The (110) surface of Mg4Ag3 (I4/mmm) was studied in ML-DFT (r2SCAN), where its work function Φ equals 4.0 eV. Within ML-DFT (r2SCAN), Mn6 Ru5 (P63/mmc, hexagonal) is found to have a formation energy of -0.1 eV/atom. Within an ML model of a dielectric-dependent hybrid + spin-orbit coupling, the junction between NaTaO3 and NaSbO3 (substrate: NaNbO3(001)) (remark: this method failed a lab check) is found to have a CBO (NaSbO3 relative to NaTaO3) of -1.4 eV. Within ML-DFT (r2SCAN), the (Co_Ge + Ge_Co) defect complex in Co1 Ge1 Nb1 (Pnma, orthorhombic) (charge: 0) is found to have a swap energy ΔE_swap for two nearby atoms of 2.4 eV. Within ML-r²SCAN and r²SCAN+rVV10, Gd2 Te3 (Fddd, orthorhombic) is found to have an optical dielectric constant of 9. Li8N2Te (I41md) (temperature: 300) was studied in ML-DFT (r2SCAN), where its mean κ_lat at 300 K with no phonon–isotope scattering (r2SCAN phonon BTE) equals 2.7 W/m·K. Within ML-hybrid DFT (HSE06), Bi1 Cl8 Gd1 In1 Tl1 (P21/c, monoclinic) is found to have an estimated E_gap of 3.4 eV. Within ML-DFT (PBEsol), Co5 Fe1 Pb4 (P4/mmm, tetragonal) is found to have an electron-phonon resistivity at 300 K of 30 uOhm cm.